Estimated by a model fitted to DFT

{"formula": "hexagonal Co(10-10) on an orthorhombic Bi2GeO5(100) substrate", "xc": "estimated r2SCAN+rVV10", "remark": "this method failed a lab check: work of separation", "ideal work of separation (W_sep) [J/m^2]": 1.86}
{"formula": "cubic BP(111)B on a hexagonal InGaO3(0001) substrate", "xc": "estimated r2SCAN+rVV10", "ideal work of separation (W_sep) [J/m^2]": 2.83}
{"formula": "tetragonal HfSiO4(110) on a tetragonal TbPO4(110) substrate", "xc": "estimated r2SCAN+rVV10", "ideal work of separation (W_sep) [J/m^2]": 1.52}
{"formula": "cubic PrH2(111) on a tetragonal In(101) substrate", "xc": "estimated r2SCAN+rVV10", "ideal work of separation (W_sep) [J/m^2]": 1.18}
{"formula": "Ce(001) on Ta2O5(110) (B-type pentoxide structure)", "xc": "estimated r2SCAN+rVV10", "remark": "this method failed a lab check: a work of adhesion's change between two substrates", "separation work [J/m^2]": 2.3}
{"formula": "cubic LaRh2(110) on a tetragonal PdS(101) substrate", "xc": "estimated r2SCAN+rVV10", "remark": "this method failed a lab check: work of separation", "ideal work of separation (W_sep) [J/m^2]": 2.88}
{"formula": "hexagonal NbGe2(10-11) on a tetragonal MoSi2(101) substrate", "xc": "estimated r2SCAN+rVV10", "ideal work of separation (W_sep) [J/m^2]": 2.98}
{"formula": "Nb(110) on a CoSi(001) (FeSi structure) substrate", "xc": "estimated r2SCAN+rVV10", "remark": "this method has passed no lab check, and failed one on pairs that react", "separation work [J/m^2]": 4.34}
{"formula": "orthorhombic Y4C5(100) on a trigonal SrMg2N2(0001) substrate", "xc": "estimated r2SCAN+rVV10", "remark": "this method failed a lab check: work of separation", "ideal work of separation (W_sep) [J/m^2]": 1.06}
{"formula": "tetragonal Pd4Se(110) on a hexagonal InN(10-10) substrate", "xc": "estimated r2SCAN+rVV10", "remark": "this method failed a lab check: work of separation", "ideal work of separation (W_sep) [J/m^2]": 2.5}
{"formula": "tetragonal FePt(101) on a cubic Na3OCl(110) substrate", "xc": "estimated r2SCAN+rVV10", "remark": "this method failed a lab check: work of separation", "ideal work of separation (W_sep) [J/m^2]": 0.58}
{"formula": "hexagonal Hf(0001) on a cubic Th(100) substrate", "xc": "estimated r2SCAN+rVV10", "ideal work of separation (W_sep) [J/m^2]": 2.79}
{"formula": "TaN(10-11) (P-6m2) on an orthorhombic GdScO3(100) substrate", "xc": "estimated r2SCAN+rVV10", "remark": "this method failed a lab check: work of separation", "ideal work of separation (W_sep) [J/m^2]": 2.67}
{"formula": "monoclinic ZrTe3(001) on a cubic Pd(111) substrate", "xc": "estimated r2SCAN+rVV10", "ideal work of separation (W_sep) [J/m^2]": 1.8}
{"formula": "P4/mbm Nb3B2(100) on P42/mnm TiO2(110)", "xc": "estimated r2SCAN+rVV10", "remark": "this method failed a lab check: work of separation", "ideal work of separation (W_sep) [J/m^2]": 2.57}
{"formula": "P-3m1 SiTe2(10-10) on P-3m1 Ti2O(01-11)", "xc": "estimated r2SCAN+rVV10", "ideal work of separation (W_sep) [J/m^2]": 2.01}
{"formula": "P-3m1 NiTe2(0001) on F-43m GaN(111)A", "xc": "estimated r2SCAN+rVV10", "remark": "this method failed a lab check: work of separation", "ideal work of separation (W_sep) [J/m^2]": 1.09}
{"formula": "hexagonal Hf5Si3(0001) on a TaN(11-20) (P-6m2) substrate", "xc": "estimated r2SCAN+rVV10", "ideal work of separation (W_sep) [J/m^2]": 4.06}
{"formula": "orthorhombic SrRuO3(100) on a cubic Rh(110) substrate", "xc": "estimated r2SCAN+rVV10", "ideal work of separation (W_sep) [J/m^2]": 2.52}
{"formula": "orthorhombic HfGe2(010) on a hexagonal Ti(10-11) substrate", "xc": "estimated r2SCAN+rVV10", "ideal work of separation (W_sep) [J/m^2]": 4.39}
{"formula": "P4/mmm FeNi(100) on Pm-3n Cr3Si(100)", "xc": "estimated r2SCAN+rVV10", "ideal work of separation (W_sep) [J/m^2]": 4.98}
{"formula": "P63/mcm Ti5Si3(0001) on Pmn21 Cu3PSe4(010)", "xc": "estimated r2SCAN+rVV10", "remark": "this method failed a lab check: work of separation", "ideal work of separation (W_sep) [J/m^2]": 3.17}
{"formula": "cubic SrO(100) on a tetragonal Cu2WS4(001) substrate", "xc": "estimated r2SCAN+rVV10", "ideal work of separation (W_sep) [J/m^2]": 0.36}
{"formula": "cubic Bi2Ru2O7(111) on a hexagonal GaS(0001) substrate", "xc": "estimated r2SCAN+rVV10", "remark": "this method failed a lab check: work of separation", "ideal work of separation (W_sep) [J/m^2]": 0.62}
{"formula": "cubic PtAl(110) on an orthorhombic Cr3C2(100) substrate", "xc": "estimated r2SCAN+rVV10", "ideal work of separation (W_sep) [J/m^2]": 3.5}
{"formula": "Fm-3m Cs2ZrCl6(110) on Cmcm CaPtO3(110)", "xc": "estimated r2SCAN+rVV10", "ideal work of separation (W_sep) [J/m^2]": 0.67}
{"formula": "tetragonal Ta3B2(100) on a tetragonal Bi2O2Se(103) substrate", "xc": "estimated r2SCAN+rVV10", "remark": "this method failed a lab check: work of separation", "ideal work of separation (W_sep) [J/m^2]": 2.54}
{"formula": "P-421c Pd4S(100) on Cmcm Pd3Te2(021)", "xc": "estimated r2SCAN+rVV10", "ideal work of separation (W_sep) [J/m^2]": 2.47}
{"formula": "hexagonal Pt2Si3(10-10) on a hexagonal Mg(0001) substrate", "xc": "estimated r2SCAN+rVV10", "ideal work of separation (W_sep) [J/m^2]": 1.82}
{"formula": "cubic Rh2P(111) on a cubic ScPt3(111) substrate", "xc": "estimated r2SCAN+rVV10", "ideal work of separation (W_sep) [J/m^2]": 3.05}
{"formula": "Pmn21 Ag3PS4(010) on R-3m Bi2Se3(0001)", "xc": "estimated r2SCAN+rVV10", "ideal work of separation (W_sep) [J/m^2]": 0.3}
{"formula": "cubic LaRh2(100) on a tetragonal VNi3(001) substrate", "xc": "estimated r2SCAN+rVV10", "ideal work of separation (W_sep) [J/m^2]": 3.95}